Here we consider GeS$_{0.51}$Se$_{0.49}$, which has an ML-estimated direct gap of 1.05 eV.